# A fitted model's guesses for known or invented materials

We ran ML-r²SCAN on Co2TaScSb2 (Pmn2_1) and found that its elastic constant C11 is 278 GPa.
When MoSnSb (Fddd) is calculated with ML-r²SCAN, the ε1 at 633 nm is 12.
We ran ML-r²SCAN on Pd7Ga16In32TlMg8 (Pm) and found that its reflectance at 633 nm is 77 %.
When Al2Mg5Sr (Immm) is calculated with ML-r²SCAN, the reflectance at 650 nm is 68 %.
When MgZrSn3Pt2 (Pm) is calculated with ML-r²SCAN, the daylight transmission at 10 nm thickness is 20 %.
When Al2Hf (I4/mcm) is calculated with ML-r²SCAN, the volume per atom is 18 A^3/atom.
When Zr(0001) on B-ended YB2(0001) (aluminium diboride structure) is calculated with ML-r²SCAN+rVV10 (remark: this method failed a lab check), the angle of contact is 0 °.
When P4/mmm FePt(001) on I-42d AgInS2(110) is calculated with ML-r²SCAN+rVV10 with HSE06 band edges (remark: this method failed a lab check), the Schottky barrier height for holes is 1.5 eV.